Estimates, from a fitted model

# ML-estimated linear thermal expansion coefficient [10⁻⁶/K]; ML-estimated melting point [kelvin]; ML-estimated Debye temperature Θ_D [K]; ML-estimated isotropic shear modulus [GPa]
TlCr(SO4)2 [P-3] | 15.9, 1069, 327, 25.1
Mn1.28Rh0.72 | 13.0, 1665, 375, 73
Zr2SiSe | 9.6, 2178, 407, 72
Ti6Si2O | 10.1, 2189, 519, 92
HGa3I3Ge2 | 19.7, 584, 157, 11.9
Gd2P | 12.3, 1955, 253, 39.4
BaHo2SeO3 | 10.7, 2149, 310, 51
AgH | 25.3, 696, 233, 19.0
ordered Mg0.4Hg0.6Se [I-4m2] | 4.4, 1153, 165, 14.8
Mn2Al2O5S2 | 7.1, 1424, 469, 44.8
CBr | 37.3, 574, 168, 6.4
Na2SeBr6 | 38.2, 677, 150, 7.3
Ni8C7 [P4332] | 9.8, 1345, 507, 92
Bi2NiO4 | 11.7, 1324, 252, 30.3
Ni3Ba4Cs6N2Cl14 | 25.7, 1001, 160, 9.6
W0.96Ce0.04 | 4.8, 3317, 335, 129
HfCu4.02Dy0.98 | 12.6, 1333, 266, 42.7
Mo0.99W0.01 | 5.1, 2865, 454, 128
Mn0.2Fe1.8N0.721C0.159 | 14.4, 1376, 454, 81
Hf0.1Zr0.9TiF6.5 [Pm-3m] | -0.1, 1448, 373, 33.4
NiMg2H6 | 18.2, 924, 602, 41.6
Cd8Nb5 | 12.3, 1402, 282, 54
IrB | 6.9, 1915, 310, 91
GeS0.13Se0.87 | 14.4, 853, 227, 20.1
Zr2Y12Ce3Si14 | 10.4, 2009, 361, 54
Br6N | 36.2, 284, 115, 4.71
SnGaTiHf | 10.8, 1759, 301, 58
Hg2YbF7 | 16.4, 975, 226, 23.0
Ir0.273Ni0.637S2 | 11.2, 1283, 380, 57
LiAlC | 9.3, 1821, 960, 121
Fe0.25Mn0.75 | 16.1, 1432, 426, 73
IrYbO3 | 7.3, 1998, 341, 70